Surrogate-model predictions

Crystal	Method	Remark	W$_{sep}$ [J m-2]
interface between V(110) and rock salt-structured NaF(110)	ML-predicted r2SCAN+rVV10	this method failed a lab check: a work of adhesion's change between two substrates	0.81